Surrogate-model predictions

When Sb_Be + V_Be complex in the -1 charge state in wurtzite BeO is calculated with ML-predicted r2SCAN, the migration barrier is 2.58 eV.
We ran surrogate HSE06 on Zn substituting for Al and one Cl atom in place of a host O atom on neighbouring sites in θ-Al2O3 (remark: shallow levels aren't counted) and found that its transition level above valence band (+1/0) is 0.46 eV.
We ran surrogate HSE06 on the Nb-on-Ge substitution adjacent to substitutional Si on the Ge site in rutile GeO2 and found that its binding energy for all-neutral constituents is 0.11 eV.
We ran ML-predicted HSE06 on a Li atom occupying a B site next to substitutional Si on the As sublattice in zinc-blende BAs and found that its binding energy (positive if they attract) (Li_B(-1) + Si_As(-1) → Li_B–Si_As(-2)) is -0.36 eV.
We ran ML-predicted r2SCAN on mobile interstitial O carrying total charge +2 in SiC (F-43m) (3C) and found that its kinetic barrier to long-range diffusion is 3.5 eV.
We ran ML-estimated HSE06 on Sc replacing a Zr atom next to a Zr interstitial in monoclinic ZrO2 (P21/c) and found that its pair binding energy (Sc_Zr(-1) + Zr_i(-1) → Sc_Zr–Zr_i(-2)) is 0.17 eV.
We ran surrogate HSE06 on the Ca_Hf substitutional defect paired with a single Se atom replacing O at nearest-neighbour distance in monoclinic HfO2 (P21/c) (remark: shallow levels aren't counted) and found that its +4/+2 level relative to the VBM is 1.18 eV.
When Zn on La's site next to a vacancy of La in rhombohedral LaAlO3 is calculated with ML-estimated HSE06, the energy released by the reaction Zn_La(+1) + v_La(+1) → Zn_La–v_La(+2) is 0.93 eV.
When Ag substituting for Hf and Sb substituting for Zr on neighbouring sites in HfZrO4 (Pc) (an ordered alloy) is calculated with surrogate HSE06 (remark: shallow levels aren't counted), the ε(-2/-4) referenced to the valence band edge is 4.32 eV.
We ran ML-estimated HSE06 on a complex of a single Mg atom replacing B and a single As atom replacing B at nearest-neighbour separation in BN (F-43m) and found that its binding energy (positive if they attract) (As_B(+2) + Mg_B(-1) → As_B–Mg_B(+1)) is 1.55 eV.
We ran estimated HSE06 on interstitial tungsten diffusion in C (Fd-3m) (diamond-cubic, charge +1) and found that its rate-limiting migration barrier is 3.25 eV.
When a complex of Zn substituting for Y and an O atom at an interstitial site in C-type Y2O3 is calculated with estimated HSE06, the binding energy (positive if they attract) (Zn_Y(-1) + O_i(-2) → Zn_Y–O_i(-3)) is -0.34 eV.